Surrogate-model predictions

monoclinic HfO$_2$, Ti replacing Hf next to interstitial H
functional: estimated HSE06
remark: shallow levels aren't counted
(2-/3-) level relative to the valence band maximum: 5.58 eV

4H-SiC (space group P6$_3$mc, no. 186), Bi replacing C next to F replacing C
functional: surrogate HSE06
remark: shallow levels aren't counted
acceptor ionization energy (0/1-): 2.88 eV

α-quartz SiO$_2$, interstitial Be next to interstitial Na
functional: ML-HSE06
remark: shallow levels aren't counted
(3+/1+) level relative to the valence band maximum: 3.75 eV

θ-Al2O3 (space group C2/m), vacancy of Al next to interstitial K
functional: estimated HSE06
remark: shallow levels aren't counted
acceptor ionization energy (0/1-): 1.35 eV